These calculated values have been blurred a little, so none is exact

crystal & case & method & remark & transition level above valence band (-2/-4) [eV] \\
\hline
monoclinic HfO2 & Ba replacing Hf neighboring Ba replacing Hf (Ba_Hf–Ba_Hf) & approximate HSE06 & Ba_Hf–Ba_Hf(-2) has rearranged away from the named sites & 2.14 \\